Estimated by a model fitted to DFT

| crystal | symmetry | case | theory | binding energy (positive if they attract) (Cl_O(-1) + Nb_Zr(-1) → Cl_O–Nb_Zr(-2)) [eV] |
|---|---|---|---|---|
| monoclinic ZrO₂ | P2₁/c | Cl–Nb defect pair (Cl_{O}–Nb_{Zr}) | ML-HSE06 | 0.53 |